LiAsTeO$_{6}$ (1 1 0) [P-42$_{1}$m] / ML-r²SCAN / E$_{vac}$ − E$_{VBM}$: 8.2 eV
YAuSi$_{3}$ [Cmmm] / ML-r2SCAN, quasi-harmonic to first order / α$_{V}$/3 at 300 K (r2SCAN): 11 ppm/K
Ni$_{8}$As (0 0 1) [I4/mmm] / ML-r²SCAN / γ$_{surf}$: 2.0 J/m²
Cs$_{2}$CdSn [Cmcm] / ML-r²SCAN / electron band mass: 0.6 m₀
CaGdCuS$_{3}$ [Cmcm], S-on-Gd antisite defect / ML-HSE (remark: further charges may be stable) / acceptor level (0/−) above E$_{v}$: 0.8 eV
BaMg$_{2}$Te$_{3}$ [Pmn2$_{1}$], Cu incorporated on the Ba sublattice / an ML model of the study of a defect (r2SCAN+rVV10, against HSE06's band edges, with one trapped carrier's self-interaction removed) (remark: further charges may be stable) / E$_{f}$(defect) at E$_{F}$ = (E$_{V}$ + E$_{C}$)/2 for the most favorable chemical potentials: 0.7 eV
SrAcMnSbO$_{6}$ [P2$_{1}$], neutral vacant O site, O-rich / ML-r2SCAN+U / defect formation energy: 4.3 eV
amorphous 88.3GeO$_{2}$-11.7B$_{2}$O$_{3}$ (mol%) / ML-r2SCAN+rVV10 (remark: a learned potential made the glass) / density (d): 3.3 g/cm3
Al3Au on amorphous ZrO2 / ML-r²SCAN (remark: a learned potential made the glass; this method failed a lab check) / WF_eff: 3.6 eV
Zr$_{3}$RhO (1 3 0) [Cmcm] / ML-LDA / workfunction: 4.0 eV
NdAgO$_{2}$ (0001) [R-3m], from the bulk band edges / ML-HSE (remark: 4f levels left out) / E$_{vac}$ − E$_{VBM}$: 5.0 eV
Gd$_{2}$PaSe$_{5}$ [Pnma] / ML-r²SCAN / estimated band gap: 0.3 eV
Pt2Te3 on InAs(110) / ML-r²SCAN / interfacial energy γ: 0.5 J/m²
Ir(110) on AuBr(001), lattice match 2 / ML-r2SCAN+rVV10 (remark: this method failed a lab check) / interface separation energy: 1.1 J/m²
CoAl(110) on ScPO4(100) (zircon structure) / ML-r2SCAN+rVV10 with HSE06 band edges / Schottky barrier to the conduction band: 2.1 eV
a-Sb$_{7}$S$_{84}$Te$_{9}$ / ML-r2SCAN+D3 (remark: a learned potential made the glass) / estimated energy gap excluding band tails: 1.7 eV